Estimates for ideal, clean interfaces

TiSi2 (001) (Fddd) grown on RuAl2 (001) / ML-predicted r2SCAN+rVV10 (remark: this method failed a lab check: work of separation) / interfacial work of separation: 3.89 J/m^2
Ti3AlC2 (0001) grown on Hf (0001) / ML-predicted r2SCAN+rVV10 / interfacial work of separation: 4.21 J/m^2
Ta2Ni (110) grown on Sr2Nb5O9 (001) / ML-predicted r2SCAN+rVV10 / interfacial work of separation: 2.88 J/m^2
Ni (111) grown on CdCl2 (0001) / ML-predicted r2SCAN+rVV10 (remark: this method failed a lab check: work of separation) / interfacial work of separation: 0.38 J/m^2